Estimated by a model fitted to DFT

Within ML-predicted HSE06, a nearest-neighbor pair of O in place of one Hf atom and Ag at a Hf site in monoclinic HfO2 is found to have a binding energy (positive if they attract) (Ag_Hf(-3) + O_Hf(-1) → Ag_Hf–O_Hf(-4)) of 0.24 eV.
Migration of interstitial silver in ZrSiO4 (I41/amd) (zircon-type, charge +2) was studied in ML-predicted r2SCAN, where its activation energy for migration equals 0.31 eV.
Within estimated HSE06, Ru in place of one Si atom beside a N_Si substitution in diamond cubic Si is found to have a binding energy for N_Si(0) + Ru_Si(+1) → N_Si–Ru_Si(+1) of 2.08 eV.
Within surrogate HSE06, an extra, interstitial Cu atom beside a Cr interstitial in diamond is found to have a stabilization energy of the pair in Cr_i(0) + Cu_i(0) → Cr_i–Cu_i(0) of 2.96 eV.
Within ML-HSE06, the S_O-Na_i complex in bixbyite In2O3 (remark: shallow levels aren't counted) is found to have a +3/+1 thermodynamic level (from VBM) of 1.24 eV.
Within estimated HSE06, interstitial Cl next to the In_Zn substitutional defect in zinc-blende ZnS is found to have a binding energy, neutral complex from neutral partners of 2.75 eV.
Within surrogate HSE06, a complex of Na occupying one Cd site and an extra Cr atom between lattice sites at nearest-neighbour separation in sphalerite-type CdTe is found to have a E_B (neutral) of 1.5 eV.
Within ML-predicted HSE06, the B_Mg-Zr_Mg pair in MgO (Fm-3m) (remark: shallow levels aren't counted) is found to have a location of ε(-1/-2) above the valence band edge of 6.45 eV.
The nearest-neighbour configuration of S occupying one O site and Ca at a site normally held by La in A-La2O3 was studied in surrogate HSE06, where its pair binding energy at total charge +3 equals 1.39 eV.
The nearest-neighbour configuration of one Cl atom in place of a host As atom and the As_B substitutional defect in zinc-blende BAs was studied in ML-estimated HSE06, where its binding energy (positive if they attract) (As_B(+1) + Cl_As(+1) → As_B–Cl_As(+2)) equals 0.97 eV.
A Ge atom occupying a Si site paired with La in place of one Si atom in β-Si3N4 was studied in ML-predicted HSE06, where its binding energy for E_F pinned at mid-gap equals -0.02 eV.
Within ML-predicted HSE06, Fe at a site normally held by Si as a nearest neighbour of N occupying one O site in α-quartz SiO2 is found to have a binding energy (positive if they attract) (Fe_Si(0) + N_O(+1) → Fe_Si–N_O(+1)) of 1.53 eV.
A Br_O substitution paired with In in place of one Zr atom in HfZrO4 (Pc) (an ordered alloy) was studied in ML-predicted HSE06 (remark: shallow levels aren't counted), where its (+2/0) level measured from the valence band maximum equals 1.01 eV.
A Li_Al substitution next to an Al vacancy in α-Al2O3 was studied in ML-estimated HSE06, where its stabilization energy of the pair in Li_Al(-1) + v_Al(0) → Li_Al–v_Al(-1) equals 1.03 eV.
The nearest-neighbour pair of W substituting for Ti and an interstitial Cu atom in anatase TiO2 was studied in ML-predicted HSE06 (remark: shallow levels aren't counted), where its (+4/+3) level measured from the valence band maximum equals 1.75 eV.
W on Al's site next to interstitial H in 2H-AlN was studied in ML-estimated HSE06 (remark: shallow levels aren't counted), where its CBM-referenced depth of ε(0/-1) equals 1.04 eV.